Estimates for ideal, clean interfaces

[ML-predicted r²SCAN+rVV10] P4_12_12 Ti5Si4(101) on a Cmcm vanadium monoboride (010) substrate: work of separation = 4.83 J/m²
[ML-predicted r²SCAN+rVV10] Pm-3m niobium monoxide (100) on a P4/nmm calcium hydride chloride (001) substrate (remark: this method failed a lab check: work of separation): work of separation = 0.48 J/m²
[ML-predicted r²SCAN+rVV10] titanium(0001) on top of Ti-terminated Ti2SC(0001) (remark: this method has passed no lab check, and failed one on pairs that react): work of separation = 4.22 J/m²
[ML-predicted r²SCAN+rVV10] P6/mmm BaAg5(11-21) on Fm-3m SrTe(100) (remark: this method failed a lab check: work of separation): work of separation = 0.63 J/m²
[ML-predicted r²SCAN+rVV10] F-43m CuBr(100) on Pm-3m KZnF3(100): work of separation = 0.47 J/m²
[ML-predicted r²SCAN+rVV10] Cmc21 Sr2Nb2O7(010) on F-43m GaP(100): work of separation = 0.61 J/m²
[ML-predicted r²SCAN+rVV10] I4/mmm hafnium dihydride (112) on a P3_121 IrGe4(10-11) substrate: work of separation = 2.35 J/m²
[ML-predicted r²SCAN+rVV10] Fm-3m diiridium phosphide (111) on a F-43m boron arsenide (110) substrate (remark: this method failed a lab check: work of separation): work of separation = 2.82 J/m²
[ML-predicted r²SCAN+rVV10] I4/mmm NbGa3(001) on a Pnma calcium titanate (100) substrate (remark: this method failed a lab check: work of separation): work of separation = 1 J/m²
[ML-predicted r²SCAN+rVV10] Fm-3m calcium(110) on an Im-3m niobium(110) substrate: work of separation = 1.75 J/m²
[ML-predicted r²SCAN+rVV10] Pbcn divanadium carbide (010) on a Pnma iron carbide (010) substrate: work of separation = 5.31 J/m²
[ML-predicted r²SCAN+rVV10] P6/mmm yttrium disilicide (11-20) on an I4/mcm pentavanadium trisilicide (100) substrate: work of separation = 3.52 J/m²
[ML-predicted r²SCAN+rVV10] F-43m GaP(100) on R-3m SrCN2(01-12): work of separation = 0.85 J/m²
[ML-predicted r²SCAN+rVV10] P63/mmc Pt2Si3(0001) on I4/mmm MoSi2(110): work of separation = 3.16 J/m²
[ML-predicted r²SCAN+rVV10] Fm-3m Ag(100) on Fm-3m ErSb(100): work of separation = 1.41 J/m²
[ML-predicted r²SCAN+rVV10] C2/m Ni3Sn4(001) on a P6_3/mmc nickel antimonide (10-11) substrate: work of separation = 2.96 J/m²
[ML-predicted r²SCAN+rVV10] I4/mmm TaNi2(001) on an I-43m tetracalcium trialuminate (100) substrate (remark: this method failed a lab check: work of separation): work of separation = 1.68 J/m²
[ML-predicted r²SCAN+rVV10] Fm-3m KCl(110) on Pnma BeAl2O4(010): work of separation = 0.48 J/m²
[ML-predicted r²SCAN+rVV10] C2/m Pt3Si(10-1) on a Pnma LaAsTe(001) substrate (remark: this method failed a lab check: work of separation): work of separation = 1.81 J/m²
[ML-predicted r²SCAN+rVV10] P2_13 zirconium oxysulfide (110) on a F-43m aluminum phosphide (100) substrate: work of separation = 1.25 J/m²
[ML-predicted r²SCAN+rVV10] R-3c Ni3C(01-12) on P42/mnm ZnF2(100) (remark: this method failed a lab check: work of separation): work of separation = 1.1 J/m²
[ML-predicted r²SCAN+rVV10] lithium(110) on top of lanthanum oxybromide (001) (remark: this method failed a lab check: a work of adhesion's change between two substrates): work of separation = 0.44 J/m²
[ML-predicted r²SCAN+rVV10] Fm-3m lead(110) on a P-3m1 SrMg2N2(0001) substrate (remark: this method failed a lab check: work of separation): work of separation = 0.7 J/m²
[ML-predicted r²SCAN+rVV10] I-42d CuPN2(100) on a P6_3/mmc tungsten diselenide (0001) substrate: work of separation = 0.55 J/m²
[ML-predicted r²SCAN+rVV10] P6_3/m Ti3Se4(10-10) on a Pmc2_1 AlGaN2(100) [wurtzite (11-20)] substrate (remark: this method failed a lab check: work of separation): work of separation = 1.24 J/m²
[ML-predicted r²SCAN+rVV10] Pm-3n niobium-tin(100) on an Im-3m tantalum(100) substrate: work of separation = 4.36 J/m²
[ML-predicted r²SCAN+rVV10] P-6m2 TaN(10-10) on Pm-3m BaSnO3(110) (remark: this method failed a lab check: work of separation): work of separation = 1.92 J/m²
[ML-predicted r²SCAN+rVV10] Fm-3m holmium monosulfide (100) on a Pmmn copper monotelluride (001) substrate: work of separation = 0.88 J/m²
[ML-predicted r²SCAN+rVV10] I4/mmm Gd2BiO2(001) on a C2/m Sb2AsS2(20-1) substrate (remark: this method failed a lab check: work of separation): work of separation = 2.13 J/m²
[ML-predicted r²SCAN+rVV10] Fm-3m LaMg3(111) on a Fm-3m copper(100) substrate: work of separation = 2.32 J/m²
[ML-predicted r²SCAN+rVV10] I4_1/amd scandium phosphate (100) on a Fm-3m potassium hexachloropalladate(IV) (111) substrate: work of separation = 0.51 J/m²
[ML-predicted r²SCAN+rVV10] I4/mcm Zr2Ni(101) on Pm-3m YPt3(100): work of separation = 5.3 J/m²